Surrogate-model predictions

β-Mo2N(101) with a hexagonal LaCu2(10-10) overlayer
functional: estimated r²SCAN+rVV10
work of separation per unit area: 4 J m⁻²

wolframite NiWO4(120) with a body-centered tetragonal In(101) overlayer
functional: estimated r²SCAN+rVV10
remark: this method failed a lab check: work of separation
work of separation per unit area: 0.7 J m⁻²

Sr-terminated cubic perovskite-type SrVO3(001)/Ca(001) interface
functional: estimated r²SCAN+rVV10
remark: this method has passed no lab check, and failed one on pairs that react
interface separation energy: 0.9 J m⁻²

tetragonal TiH2(101) with an orthorhombic Cu3Sn(100) overlayer
functional: estimated r²SCAN+rVV10
work of separation per unit area: 1.7 J m⁻²

Pm-3m Ti3InN(100) on P4/nmm CaHBr(001)
functional: estimated r²SCAN+rVV10
remark: this method failed a lab check: work of separation
work of separation per unit area: 0.3 J m⁻²

cubic Ni3Ge(110) with a hexagonal Nb3Se4(10-10) overlayer
functional: estimated r²SCAN+rVV10
work of separation per unit area: 2.2 J m⁻²

rhombohedral Sr3P2O8(01-15) with a hexagonal Ti(0001) overlayer
functional: estimated r²SCAN+rVV10
remark: this method failed a lab check: work of separation
work of separation per unit area: 1.6 J m⁻²

tetragonal SrHCl(001) with a cubic SrS(100) overlayer
functional: estimated r²SCAN+rVV10
work of separation per unit area: 0.6 J m⁻²

Ruddlesden-Popper Ca3Ti2O7(100) with a tetragonal AlGaAs2(001) [zincblende (100)] overlayer
functional: estimated r²SCAN+rVV10
work of separation per unit area: 1.2 J m⁻²

P-6m2 LiPd(10-10) on Fm-3m TaN(100)
functional: estimated r²SCAN+rVV10
work of separation per unit area: 2.2 J m⁻²

cubic CdTe(111)B with a cubic LuRh2(111) overlayer
functional: estimated r²SCAN+rVV10
remark: this method failed a lab check: work of separation
work of separation per unit area: 2.2 J m⁻²

A-type Nd2O3(0001) with a rhombohedral CdCl2(0001) overlayer
functional: estimated r²SCAN+rVV10
work of separation per unit area: 0.4 J m⁻²

Fd-3m YRh2(111) on Pm-3m NdHg(100)
functional: estimated r²SCAN+rVV10
work of separation per unit area: 3.3 J m⁻²

cubic RbCaF3(110) with a cubic Co2MnSi(110) overlayer
functional: estimated r²SCAN+rVV10
remark: this method failed a lab check: work of separation
work of separation per unit area: 0.6 J m⁻²

hexagonal Hf5Ge3(10-10) with a tetragonal Zr3Si(110) overlayer
functional: estimated r²SCAN+rVV10
work of separation per unit area: 4.1 J m⁻²

P6/mmm FeSn(0001) on Cmc21 Al4CO4(110)
functional: estimated r²SCAN+rVV10
remark: this method failed a lab check: work of separation
work of separation per unit area: 0.9 J m⁻²